Rough figures, taken from calculations and perturbed at random

alpha-quartz GeO2 (P3121), P on Ge's site next to a vacancy of Ge / approximate HSE06 (remark: P_Ge–v_Ge(-3) may not be converged; P_Ge–v_Ge can rearrange into a lower defect) / (-1/-3) CTL below the CBM 1.16 eV
4H-SiC (P6$_{3}$mc), O$_{i}$–As$_{Si}$ complex / approximate HSE06 / pairing energy for (As$_{Si}$–O$_{i}$)$^{-1}$ from As$_{Si}^{+1}$ + O$_{i}^{-2}$ (energy cost of separating the pair) 0.95 eV